Surrogate-model predictions

crystal & theory & remark & result \\
\hline
RbLaSe₂(0001) [R3̄m] with a Mg₄Nb₂O₉(0001) [P3̄c1] overlayer & ML-estimated r2SCAN+rVV10 & - & work per unit area to separate the interface into two free surfaces 0.65 J m-2 \\
Tb(0001) [P6₃/mmc] with a Ti₂GaN(0001) [P6₃/mmc] overlayer & ML-estimated r2SCAN+rVV10 & - & work per unit area to separate the interface into two free surfaces 3.05 J m-2 \\
Ti₃Ge(101) [I4̄] with a Zr₃AlN(001) [Cmcm] overlayer & ML-estimated r2SCAN+rVV10 & - & work per unit area to separate the interface into two free surfaces 3.58 J m-2 \\
P63/mmc Mo2GaC(0001) on F-43m BP(111)B & ML-estimated r2SCAN+rVV10 & this method failed a lab check: work of separation & work per unit area to separate the interface into two free surfaces 3.5 J m-2 \\
CaO(100) [Fm3̄m] with a PtCoO₂(0001) [R3̄m] overlayer & ML-estimated r2SCAN+rVV10 & this method failed a lab check: work of separation & work per unit area to separate the interface into two free surfaces 1.94 J m-2 \\
La(111) [Fm3̄m] with a RuAl(111) [Pm3̄m] overlayer & ML-estimated r2SCAN+rVV10 & - & work per unit area to separate the interface into two free surfaces 4.36 J m-2 \\
ZnTe(111)A [F4̄3m] with a Co(0001) [P6₃/mmc] overlayer & ML-estimated r2SCAN+rVV10 & this method failed a lab check: work of separation & work per unit area to separate the interface into two free surfaces 1.49 J m-2 \\
Fddd RuAl2(001) on I4/mmm Th2N2Te(103) & ML-estimated r2SCAN+rVV10 & - & work per unit area to separate the interface into two free surfaces 1.52 J m-2 \\
GaAs(110) [F4̄3m] with a GdSb(100) [Fm3̄m] overlayer & ML-estimated r2SCAN+rVV10 & this method failed a lab check: work of separation & work per unit area to separate the interface into two free surfaces 0.9 J m-2 \\
MgV₂O₆(001) [C2/m] with a MnIr(101) [P4/mmm] overlayer & ML-estimated r2SCAN+rVV10 & this method failed a lab check: work of separation & work per unit area to separate the interface into two free surfaces 1.33 J m-2 \\
BeS(110) [F4̄3m] with a TaB(010) [Cmcm] overlayer & ML-estimated r2SCAN+rVV10 & this method failed a lab check: work of separation & work per unit area to separate the interface into two free surfaces 2.03 J m-2 \\
Fd-3m HfW2(111) on Fm-3m ZrB12(111) & ML-estimated r2SCAN+rVV10 & - & work per unit area to separate the interface into two free surfaces 8.23 J m-2 \\
NaRhO₂(101̄4) [R3̄m] with a NbC(100) [Fm3̄m] overlayer & ML-estimated r2SCAN+rVV10 & this method failed a lab check: work of separation & work per unit area to separate the interface into two free surfaces 2.61 J m-2 \\
Pt₆Si₅(001) [P2₁/m] with a RuAl(111) [Pm3̄m] overlayer & ML-estimated r2SCAN+rVV10 & - & work per unit area to separate the interface into two free surfaces 5.84 J m-2 \\
I4/mmm TiGa3(101) on Pnma GdScO3(110) & ML-estimated r2SCAN+rVV10 & this method failed a lab check: work of separation & work per unit area to separate the interface into two free surfaces 1.45 J m-2 \\
orthorhombic perovskite-structured LaInO₃(100) with a Nb(110) overlayer & ML-estimated r2SCAN+rVV10 & this method failed a lab check: a work of adhesion's change between two substrates & reversible work per unit area to separate the interface into two free surfaces 3 J m-2 \\
P4/nmm TaMoN(001) on P6/mmm TaB2(10-12) & ML-estimated r2SCAN+rVV10 & - & work per unit area to separate the interface into two free surfaces 3.25 J m-2 \\
MgWO₄(110) [P2/c] with an InF₃(101̄4) [R3̄c] overlayer & ML-estimated r2SCAN+rVV10 & - & work per unit area to separate the interface into two free surfaces 1.98 J m-2 \\
B₁₃C₂(0001) [R3̄m] with a Pt₃Si(111̄) [C2/m] overlayer & ML-estimated r2SCAN+rVV10 & - & work per unit area to separate the interface into two free surfaces 4.42 J m-2 \\
Co₂Si(001) [Pnma] with a Cu₃Au(100) [Pm3̄m] overlayer & ML-estimated r2SCAN+rVV10 & - & work per unit area to separate the interface into two free surfaces 3.43 J m-2 \\
Nb₃Sn(110) [Pm3̄n] with a CoSi(100) [P2₁3] overlayer & ML-estimated r2SCAN+rVV10 & - & work per unit area to separate the interface into two free surfaces 4.6 J m-2 \\
Ge₂Sb₂Te₅(0001) [P3̄m1] with a SrSiO₃(101̄) [C2/c] overlayer & ML-estimated r2SCAN+rVV10 & - & work per unit area to separate the interface into two free surfaces 0.28 J m-2 \\
Ag₂F(011̄1) [P3̄m1] with a Ti(0001) [P6₃/mmc] overlayer & ML-estimated r2SCAN+rVV10 & - & work per unit area to separate the interface into two free surfaces 4.08 J m-2 \\
Cmcm CaPtO3(001) on Fm-3m SrSe(100) & ML-estimated r2SCAN+rVV10 & - & work per unit area to separate the interface into two free surfaces 1.03 J m-2 \\
Pm-3m YPt3(100) on P63/mmc Mg(0001) & ML-estimated r2SCAN+rVV10 & - & work per unit area to separate the interface into two free surfaces 4.14 J m-2 \\
rutile-structured IrO₂(100) with a Fe(110) overlayer & ML-estimated r2SCAN+rVV10 & this method has passed no lab check, and failed one on pairs that react & reversible work per unit area to separate the interface into two free surfaces 3.92 J m-2 \\
Li₂CeP₂(0001) [P3̄m1] with an AgYTe₂(101) [P4̄2₁m] overlayer & ML-estimated r2SCAN+rVV10 & - & work per unit area to separate the interface into two free surfaces 0.48 J m-2 \\
ZnO(101̄0) [P6₃mc] with a ZnO₂H₂(001) [P2₁2₁2₁] overlayer & ML-estimated r2SCAN+rVV10 & - & work per unit area to separate the interface into two free surfaces 1.48 J m-2 \\
AlInP₂(100) [P4̄m2] [zincblende (110)] with a Mo₂B(001) [I4/mcm] overlayer & ML-estimated r2SCAN+rVV10 & this method failed a lab check: work of separation & work per unit area to separate the interface into two free surfaces 3.06 J m-2 \\
Fd-3m TiW(111) [bcc (111)] on R-3m Ca2PI(0001) & ML-estimated r2SCAN+rVV10 & this method failed a lab check: work of separation & work per unit area to separate the interface into two free surfaces 0.61 J m-2 \\
Zr₃AlN(001) [Cmcm] with a Bi₄Se₃(0001) [R3̄m] overlayer & ML-estimated r2SCAN+rVV10 & - & work per unit area to separate the interface into two free surfaces 2.4 J m-2 \\
La(111) on Ga-ended Ti2GaC(0001) (211 MAX structure) & ML-estimated r2SCAN+rVV10 & this method has passed no lab check, and failed one on pairs that react & reversible work per unit area to separate the interface into two free surfaces 2.72 J m-2 \\